Machine-learning estimates for possibly hypothetical materials (not simulated directly):

According to ML-r²SCAN, Ta6MnAl4SnC2 in Fd-3m has a shear modulus of 124 GPa.
At the ML-r²SCAN level, Si2Zn3 in P63/mmc shows a shear modulus of 36.2 GPa.
According to ML-r2SCAN+U, Ti3V8CoMo3N6O48 in P212121 has a shear modulus of 26.2 GPa.
According to ML-r²SCAN, Ca2CuAu2 in C2/m has a shear modulus of 21.9 GPa.
According to ML-r²SCAN, Na6O(PO4)Br in F-43m has a shear modulus of 21.3 GPa.
According to ML-r²SCAN, LaBiRh2(BO3)4 in P-1 has a shear modulus of 62 GPa.
According to ML-r2SCAN+rVV10, OsTe2I12 in P-1 has a shear modulus of 5.9 GPa.
According to ML-r²SCAN, HfTaW14 in Cmmm has a shear modulus of 142 GPa.
At the ML-r²SCAN level, ZnCu4NiS6 in I4/mmm shows a shear modulus of 24.9 GPa.
According to ML-r²SCAN, MnGeSb2 in P-3m1 has a shear modulus of 27.4 GPa.
According to ML-r2SCAN+U, Zn9Mg8Ni3Sb4O27 in P321 has a shear modulus of 60 GPa.
At the ML-r²SCAN level, Cu4Au5Zn in P4/mmm shows a shear modulus of 28.0 GPa.
According to ML-r2SCAN+U, K2Sr2CaMoO9 in P-4m2 has a shear modulus of 46.3 GPa.
According to ML-r²SCAN, NaLaV2O6 in Fm-3m has a shear modulus of 116 GPa.
According to ML-r2SCAN+U, Ni7(TeO3)6Cl2 in R-3 has a shear modulus of 26.9 GPa.
According to ML-r2SCAN+rVV10, Bi2SbTe3 in P-3m1 has a shear modulus of 19.8 GPa.
According to ML-r²SCAN, Ti2Mn9Sb in P4/mmm has a shear modulus of 51 GPa.
At the ML-r²SCAN level, Sc3Ag4Sn4 in Immm shows a shear modulus of 37.9 GPa.
According to ML-r²SCAN, BaCoRhGe2 in I-4m2 has a shear modulus of 43.1 GPa.
According to ML-r²SCAN, Na2Al3Pt4O10 in F-43m has a shear modulus of 69 GPa.
According to ML-r²SCAN, Ca4Ni6Pd4Pt9 in P6/mmm has a shear modulus of 66 GPa.
According to ML-r²SCAN, Ag3ZnO2 in P-3m1 has a shear modulus of 20.4 GPa.
According to ML-GGA-PBEsol, Co23Rh48P in Pm has a shear modulus of 129 GPa.
At the ML-r²SCAN level, KMnBi2O6 in I-42m shows a shear modulus of 27.3 GPa.
According to ML-r2SCAN+rVV10, TlSeS2O8 in C2/m has a shear modulus of 13.9 GPa.
According to ML-r²SCAN, ZrCrCoNiAs4 in Amm2 has a shear modulus of 66 GPa.
At the ML-r2SCAN+U level, CoTeO4 in Cmmm shows a shear modulus of 79 GPa.
At the ML-r²SCAN level, KBe2As3I8 in P-1 shows a shear modulus of 3.88 GPa.
At the ML-r2SCAN+rVV10 level, ordered Al0.25In0.75AsS in Cmc21 shows a shear modulus of 16.0 GPa.
At the ML-r²SCAN level, VNi4Pt4 in P-6m2 shows a shear modulus of 87 GPa.
At the ML-r²SCAN level, iridium monophosphide (IrP) in Pnma shows a shear modulus of 93 GPa.
According to ML-r²SCAN, Ba2SrEu16 in P-4m2 has a shear modulus of 8.5 GPa.